Fm-3m CaO(100) on Fd-3m Ge(110), fit 3; ML-r2SCAN+rVV10 with HSE06 band edges; valence offset (film less substrate): -2.68 eV
Fd-3m ZnAl2O4(100) on Pm-3m RbCaF3(100); ML-r2SCAN+rVV10 with HSE06 band edges; valence offset (film less substrate): 1.94 eV
cubic Ca2Nb2O7 (110)/cubic Si (100), coincidence cell 3; ML-r2SCAN+rVV10 with HSE06 band edges; valence offset (film less substrate): -2.21 eV
cubic GaSb (110)/cubic Ge (100); ML-r2SCAN+rVV10 with HSE06 band edges; valence offset (film less substrate): -0.18 eV
rhombohedral CdCl2 (0001)/cubic SrF2 (111), coincidence cell 2; ML-r2SCAN+rVV10 with HSE06 band edges; valence offset (film less substrate): 0.49 eV
cubic CaF2 (111)/hexagonal CdSe (10-10); ML-r2SCAN+rVV10 with HSE06 band edges; valence offset (film less substrate): -4.07 eV
trigonal Se (10-10)/cubic KZnF3 (100); ML-r2SCAN+rVV10 with HSE06 band edges; valence offset (film less substrate): 2.22 eV
rhombohedral CdCN2 (11-20)/orthorhombic GeSe (001); ML-r2SCAN+rVV10 with HSE06 band edges; valence offset (film less substrate): -0.85 eV
hexagonal PrBr3 (10-10)/orthorhombic Ca2Ge (100); ML-r2SCAN+rVV10 with HSE06 band edges (remark: 4f levels left out); valence offset (film less substrate): -3.94 eV
cubic RbI (100)/cubic BAs (110); ML-r2SCAN+rVV10 with HSE06 band edges; valence offset (film less substrate): -1.02 eV
orthorhombic SrZnO2 (100)/cubic C (111); ML-r2SCAN+rVV10 with HSE06 band edges; valence offset (film less substrate): 0.70 eV
tetragonal OsAl2 (110)/orthorhombic DyCl3 (021); ML-r2SCAN+rVV10 with HSE06 band edges (remark: 4f levels left out); valence offset (film less substrate): 3.56 eV
hexagonal BN (0001)/tetragonal SnO2 (100); ML-r2SCAN+rVV10 with HSE06 band edges; valence offset (film less substrate): 2.33 eV
cubic AlSb (110)/cubic KBr (100); ML-r2SCAN+rVV10 with HSE06 band edges; valence offset (film less substrate): 2.88 eV
tetragonal TeO2 (110)/hexagonal MoTe2 (0001), coincidence cell 2; ML-r2SCAN+rVV10 with HSE06 band edges; valence offset (film less substrate): -1.12 eV
I4/mmm Ba2SnO4(001) on Pc Ag2ZnSiS4(010); ML-r2SCAN+rVV10 with HSE06 band edges; valence offset (film less substrate): -0.31 eV
cubic CeO2 (111)/orthorhombic Sr2Ta2O7 (010); ML-r2SCAN+rVV10 with HSE06 band edges; valence offset (film less substrate): 0.40 eV
trigonal La2O3 (01-11)/rhombohedral SnSb2Te4 (0001); ML-r2SCAN+rVV10 with HSE06 band edges; valence offset (film less substrate): -1.59 eV
Pnma YF3(101) on Fm-3m MgSe(100); ML-r2SCAN+rVV10 with HSE06 band edges; valence offset (film less substrate): -5.99 eV
orthorhombic FeP2 (001)/cubic SiGe (110), coincidence cell 2; ML-r2SCAN+rVV10 with HSE06 band edges; valence offset (film less substrate): -0.75 eV
cubic BN (110)/rhombohedral TeO3 (01-12); ML-r2SCAN+rVV10 with HSE06 band edges; valence offset (film less substrate): 1.62 eV
HfO2 (010) (Pbca)/monoclinic BiVO4 (010); ML-r2SCAN+rVV10 with HSE06 band edges; valence offset (film less substrate): -0.91 eV
cubic KZnF3 (100)/tetragonal Ag2BaGeS4 (100); ML-r2SCAN+rVV10 with HSE06 band edges; valence offset (film less substrate): -3.37 eV
tetragonal SnO2 (100)/tetragonal InPS4 (100); ML-r2SCAN+rVV10 with HSE06 band edges; valence offset (film less substrate): -1.68 eV